Compound & Space group & Case & Method & Remark & Ionization potential (IP) [eV] \\
\hline
orthorhombic K$_2$Ti$_3$O$_6$(O$_2$) & Cmcm & (010) facet & ML-DFT-r2SCAN & - & 4.3 \\
PbNd₂O₄ & I-42d & (100) facet & ML-DFT-r2SCAN & 4f levels left out & 4.7 \\
Ba₂Cu₂USe₅ & C2 & (11-1) facet & ML-r2SCAN+rVV10 & - & 4.5 \\
cubic In$_4$SnTe$_4$(111) slab & Pa$\bar{3}$ & - & ML-DFT-r2SCAN & - & 5.3 \\
orthorhombic Ga$_2$Al$_3$SeI$_9$(103) slab & Imm2 & - & ML-DFT-r2SCAN & - & 6.2 \\
monoclinic Rb$_6$Ta$_6$Bi$_3$Te$_8$I$_{17}$(20$\bar{1}$) slab & Cc & - & ML-r2SCAN+rVV10 & - & 4.5 \\
rhombohedral magnesium aluminium oxide (MgAl$_2$O$_4$) & R$\bar{3}$m & (0001) facet & ML-r2SCAN+U+rVV10 & - & 6.3 \\
monoclinic Li$_3$TmP$_2$(11$\bar{1}$) slab & P2/c & - & ML-DFT-r2SCAN & 4f levels left out & 3.7 \\
monoclinic Rb$_2$Sb$_2$O(PO$_4$)$_2$(010) slab & P2$_1$/c & - & ML-DFT-PBEsol & - & 5.5 \\
cubic trisodium nitride (Na$_3$N) & Pm$\bar{3}$n & (100) facet & ML-DFT-r2SCAN & - & 2.3 \\
orthorhombic CaZr$_2$O$_5$(001) slab & Pmmn & - & ML-DFT-PBEsol & - & 6.1 \\
orthorhombic dirubidium acetylide (Rb$_2$C$_2$) & Pnma & (011) facet & ML-DFT-r2SCAN & - & 3.4 \\
orthorhombic ZnAlSeN(010) slab & Pca2$_1$ & - & ML-DFT-r2SCAN & - & 5.9 \\
tetragonal barium dicarbide (BaC$_2$) & I$\bar{4}$m2 & (100) facet & ML-DFT-PBEsol & - & 4.3 \\
orthorhombic Mg$_{19}$P$_2$N$_{10}$Se(101) slab & Pmm2 & - & ML-DFT-r2SCAN & - & 3.7 \\
LiYAt₄ & P2/c & (100) facet & ML-DFT-r2SCAN & - & 6.4 \\